Neural-network predictions (not first-principles results)

According to ML-r²SCAN, quasi-harmonic to first order, Ag$_{3}$ZnTa$_{5}$ (space group #193) has an average linear CTE at 300 K (r2SCAN) of 9 ppm/°C. At the ML-r²SCAN+U and HSE06 level, Fe$_{4}$KSi$_{3}$O$_{12}$ (space group #2) shows an optical permittivity ε$_{opt}$ of 3.6. According to ML-PBEsol, the (0 0 1) GaFe$_{3}$Si$_{2}$ surface (space group #19) has a surface energy of 2.3 J/m². At the ML-r2SCAN level, Au$_{5}$PtLa$_{6}$ (space group #71) shows a free-carrier plasma frequency of 4.4 eV. At the ML model of a dielectric-dependent hybrid + SOC level, the junction between KNbO$_{3}$ and BiInO$_{3}$ on a (001) PbHfO$_{3}$ substrate (remark: this method failed a lab check) shows an E$_{c}$(BiInO$_{3}$) - E$_{c}$(KNbO$_{3}$) of 1.1 eV. At the ML-r2SCAN level, ScTiAs (space group #129) shows a free-carrier plasma frequency of 2.9 eV. At the ML-r²SCAN with HSE06 band edges level, c-BN(110) contacted by CrSi (remark: this method failed a lab check) shows a φ$_{Bn}$ of 3.1 eV. At the ML-r2SCAN level, a dilute Y dopant in Cu (space group #194) shows an E$_{sol}$ relative to the pure solute element of 0.9 eV. According to ML-r²SCAN+rVV10, a-CoSi (atomic ratio Co:Si = 23:77, 2.525 g/cm3) (remark: a learned potential made the glass) has a Young's modulus E of 147 GPa. At the ML-r²SCANh level, CdLaMgSbO6 (space group P21) shows an estimated band gap of 4.5 eV. At the ML-r²SCAN+rVV10 level, Immm CsS(010) on P4mm BaTiO3(210) (remark: this method failed a lab check) shows a W$_{sep}$ of 0.9 J/m². At the ML-HSE06 level, Ti$_{4}$Hf$_{5}$K$_{5}$Sb$_{6}$ (space group #11) shows an estimated band gap of 0.0 eV. At the ML-r2SCAN level, a dilute Al dopant in Nb (space group #229) shows an E$_{sol}$ relative to the pure solute element of -0.7 eV. At the ML-r²SCAN with HSE06 band edges level, nitrogen at the oxygen position ($\mathrm{N_{O}}$) in V$_{2}$Sr$_{2}$O$_{7}$ (space group #12) (growth conditions most conducive to defect formation) (remark: further charges may be stable) shows a defect formation enthalpy with the Fermi energy at midgap of 3.2 eV. At the ML-r²SCAN+rVV10 level, the Y(10$\bar{1}$0)/ML MoS$_{2}$ contact shows an unrelaxed work of separation W$_{sep}$ of 2.3 J/m². At the ML-HSE06 level, a native barium interstitial ($\mathrm{Ba_{i}}$) in BaB$_{2}$O$_{4}$ (space group #12) (remark: further charges may be stable) shows a donor level (1+/0) above E$_{v}$ of 5.6 eV.